According to ML-r²SCAN with HSE06 band edges, Va_Ge in pyroxene CaNiGe2O6 (remark: further charges may be stable) has an E(1-/0) - E_VBM of 2.05 eV.
According to ML-HSE06, Zn_Sn in Ag2 Mg1 S4 Sn1 (I-4) (remark: further charges may be stable) has an E(1-/0) - E_VBM of 0.51 eV.
At the ML-DD-RSH-CAM level, K_Gd in Gd1 N7 Ra1 Si4 (P63mc) (remark: further charges may be stable) shows an E(1-/0) - E_VBM of 1.03 eV.
According to ML-r²SCAN with HSE06 band edges, a vanadium atom occupying an In lattice site in Cu1 In2 P1 S2 (I-4m2) (remark: further charges may be stable) has an E(1-/0) - E_VBM of 1.12 eV.
At the ML-r²SCAN+rVV10 with HSE06 band edges level, Li_Zn in ordered ZnTe0.5Se0.5 (P3m1) (remark: further charges may be stable) shows an E(1-/0) - E_VBM of 0.06 eV.
At the ML-DD-RSH-CAM level, Va_As in As1 Si1 (Cmc21) (remark: further charges may be stable) shows an E(1-/0) - E_VBM of 0.58 eV.
At the ML-r²SCAN+rVV10 with HSE06 band edges level, N_Te in Bi1 Sb3 Te6 (R-3m) (remark: further charges may be stable) shows an E(1-/0) - E_VBM of 0.00 eV.
At the ML-r²SCAN+rVV10 with HSE06 band edges level, Al_Sn in Be1 Mg1 Sb4 Sn2 (I-4) (remark: further charges may be stable) shows an E(1-/0) - E_VBM of 0.00 eV.
According to ML-HSE06, Se_P in Al2 Ga1 P3 (Cc) (remark: further charges may be stable) has an E(1-/0) - E_VBM of 2.44 eV.
According to ML-r²SCAN with HSE06 band edges, Na_F in Bi1 F1 O4 S1 (Pnma) (remark: further charges may be stable) has an E(1-/0) - E_VBM of 4.15 eV.
According to ML-DD-RSH-CAM, Be_B in B1 Br1 O3 Pb2 (P321) (remark: further charges may be stable) has an E(1-/0) - E_VBM of 1.19 eV.
According to ML-DD-RSH-CAM, I_i in Fr1 I1 O3 Sc2 (C2/m) (remark: further charges may be stable) has an E(1-/0) - E_VBM of 2.45 eV.
According to ML-DD-RSH-CAM, Bi_Y in YAM (Y4Al2O9) (remark: further charges may be stable) has an E(1-/0) - E_VBM of 6.05 eV.
At the ML-HSE06 level, a vanadium atom occupying a Tm lattice site in Cs1 Te3 Tm1 Zn1 (Cmcm) (remark: further charges may be stable; 4f levels left out) shows an E(1-/0) - E_VBM of 0.79 eV.
According to ML-r²SCAN with HSE06 band edges, Rb on Ba's site in BaY2Si2O7F2 (P-1) (remark: further charges may be stable) has an E(1-/0) - E_VBM of 1.43 eV.
At the ML-r²SCAN+rVV10 with HSE06 band edges level, Ge_As in As2 Sr1 (Pc) (remark: further charges may be stable) shows an E(1-/0) - E_VBM of 0.26 eV.